Machine-learning estimates, not calculations

- 4H-SiC, Fe–S complex (Feᵢ–S_C): ML-estimated HSE06 hybrid DFT (remark: shallow levels aren't counted) charge-state transition level (3+/2+) referenced to the VBM 0.74 eV
- molybdenite (MoS₂) (P6₃/mmc), Ti–Li complex (Ti_Mo–Li_Mo): ML-estimated HSE06 hybrid DFT binding energy (neutral pair from neutral constituents, energy cost of separating the pair) 0.76 eV
- HfO2 (Pca21), Sc on Hf's site next to Si on Hf's site: surrogate HSE06 hybrid DFT binding energy (Sc_Hf⁻ + Si_Hf⁻ → (Sc_Hf-Si_Hf)²⁻, energy cost of separating the pair) 0.06 eV
- alpha-quartz SiO₂ (P3₂21), Se–Be complex (Se_O–Be_Si): surrogate HSE06 hybrid DFT binding energy (Be_Si²⁻ + Se_O⁰ → (Be_Si-Se_O)²⁻, energy cost of separating the pair) 0.69 eV
- baddeleyite (ZrO₂), Nb–Cl complex (Nb_Zr–Cl_O): estimated HSE06 hybrid DFT (remark: shallow levels aren't counted) charge-state transition level (2+/+) referenced to the VBM 3.41 eV
- monoclinic ordered Hf₀.₅Zr₀.₅O₂ (Pc), Cu–Zn complex (Cuᵢ–Zn_Zr), ordered alloy: estimated HSE06 hybrid DFT binding energy (Fermi energy at the conduction band edge, energy cost of separating the pair) 0.34 eV
- diamond (C), S–Ag complex (S_C–Ag_C): ML-estimated HSE06 hybrid DFT binding energy (neutral pair from neutral constituents, energy cost of separating the pair) 6.8 eV
- Si, N–Lu complex (N_Si–Lu_Si): surrogate HSE06 hybrid DFT binding energy (Lu_Si⁻ + N_Si⁰ → (Lu_Si-N_Si)⁻, energy cost of separating the pair) 1.65 eV
- fluorite-type CoSi₂, migration of the O_Co–V_Co pair: estimated r2SCAN meta-GGA migration barrier 3.68 eV
- gallium nitride (GaN), P–Hf complex (P_N–Hf_Ga): ML-HSE06 hybrid DFT binding energy (neutral pair from neutral constituents, energy cost of separating the pair) -0.22 eV
- cubic Y₂O₃, O–Cl complex (Oᵢ–Cl_O): ML-predicted HSE06 hybrid DFT binding energy (Cl_O⁺ + Oᵢ⁰ → (Cl_O-Oᵢ)⁺, energy cost of separating the pair) 0.76 eV
- alpha-Al2O3 (R-3c), Ga on O's site next to Te on O's site: ML-estimated HSE06 hybrid DFT (remark: shallow levels aren't counted) charge-state transition level (0/−) referenced to the VBM 4.47 eV
- Ge, Cuᵢ diffusion, charge state 0: surrogate r2SCAN meta-GGA migration barrier 0.12 eV
- monoclinic indium gallium zinc oxide (InGaZnO₄) (P2/m), Na–Mg complex (Naᵢ–Mg_Ga), ordered alloy: ML-HSE06 hybrid DFT binding energy (neutral pair from neutral constituents, energy cost of separating the pair) 3.07 eV
- indium phosphide (InP), migration of the C_P–V_P pair, charge state +2: estimated r2SCAN meta-GGA migration barrier 2.23 eV
- zinc-blende GaP (F-43m), Mg on Ga's site next to interstitial vanadium (V, which isn't a vacancy): surrogate HSE06 hybrid DFT binding energy (Mg_Ga⁻ + vanadiumᵢ²⁺ → (Mg_Ga-vanadiumᵢ)⁺, energy cost of separating the pair) 1.02 eV
- orthorhombic Si₂N₂O, Snᵢ diffusion, charge state 0: ML-predicted r2SCAN meta-GGA migration barrier 0.9 eV
- β-Si₃N₄, C–Sn complex (Cᵢ–Sn_Si): ML-estimated HSE06 hybrid DFT binding energy (Sn_Si²⁻ + Cᵢ⁻ → (Sn_Si-Cᵢ)³⁻, energy cost of separating the pair) -0.27 eV
- wurtzite BeO (P6₃mc), Ti–Cl complex (Ti_Be–Cl_O): ML-predicted HSE06 hybrid DFT (remark: shallow levels aren't counted) charge-state transition level (+/0) under the CBM 2.11 eV
- gallium arsenide (GaAs), Si–Hf complex (Si_Ga–Hf_Ga): ML-HSE06 hybrid DFT binding energy (neutral pair from neutral constituents, energy cost of separating the pair) -0.22 eV
- zinc-blende ZnS, Cl–C complex (Clᵢ–C_S): estimated HSE06 hybrid DFT (remark: shallow levels aren't counted) charge-state transition level (2−/3−) referenced to the VBM 2.55 eV
- cubic In₂O₃, Cl–Mg complex (Clᵢ–Mg_In): surrogate HSE06 hybrid DFT binding energy (neutral pair from neutral constituents, energy cost of separating the pair) 2.76 eV
- aluminum nitride (AlN), Li–Al complex (Li_Al–Al_N): estimated HSE06 hybrid DFT binding energy (Al_N⁴⁺ + Li_Al²⁻ → (Al_N-Li_Al)²⁺, energy cost of separating the pair) 5.63 eV
- rutile (TiO₂), S–Hf complex (S_O–Hf_Ti): ML-predicted HSE06 hybrid DFT (remark: shallow levels aren't counted) charge-state transition level (4+/2+) referenced to the VBM 1.3 eV